Surrogate-model predictions

Calculations on interstitial C next to interstitial Na in 4H-SiC in P63mc with estimated hybrid DFT (HSE06) yield a binding energy (positive if they attract) (between neutral defects) of 1.99 eV.
Calculations on the (V_Al + Oᵢ) complex in alpha-Al₂O₃ in R-3c with ML-estimated hybrid DFT (HSE06) yield a binding energy (positive if they attract) (v_Al(0) + O_i(0) → v_Al–O_i(0)) of 2.57 eV.
With ML-predicted hybrid DFT (HSE06), we obtain for the (Be_Hf + V_Hf) complex in m-HfO₂ a binding energy (positive if they attract) (Be_Hf(-2) + v_Hf(-2) → Be_Hf–v_Hf(-4)) of 0.6 eV.
Calculations on the (C_O + Sb_Si) complex in low quartz (SiO₂) with estimated hybrid DFT (HSE06) yield a binding energy (positive if they attract) (Fermi level at mid-gap) of 2.14 eV.